Machine-learning estimates for real and hypothetical materials.

crystal, symmetry, method, result
Ga2S2Se2Zn, P-421m, ML-r2SCAN+rVV10, direction-averaged phonon thermal conductivity of the isotopically pure crystal at 300 K from the Boltzmann transport equation with r2SCAN 13 W/(m K)
AuGeN, C2/m, ML-TASK, predicted bandgap 0.0 eV